Estimated by a model fitted to DFT

crystal, space group, case, method, result
monoclinic hafnia, -, Be_{Hf}–Si_{O} complex, ML-estimated hybrid DFT (HSE06), "E_bind (Fermi energy at mid-gap, positive means attraction) 4.8 eV"
Si (silicon), -, Bi_{Si}–Cl_{i} complex, ML-estimated hybrid DFT (HSE06), "E_bind (Bi_{Si}^{×} + Cl_{i}^{×} -> (Bi_{Si}-Cl_{i})^{×}, positive means attraction) 0.58 eV"
monoclinic zirconium dioxide, "P21/c, no. 14", Si_{O}–H_{i} complex, surrogate hybrid DFT (HSE06), "E_bind (Si_{O}^{••} + H_{i}^{•} -> (Si_{O}-H_{i})^{•••}, positive means attraction) 0.87 eV"
low quartz (silica), -, Ga_{Si}–N_{i} complex, ML-predicted hybrid DFT (HSE06), "E_bind (Ga_{Si}′ + N_{i}′ -> (Ga_{Si}-N_{i})′′, positive means attraction) -1.19 eV"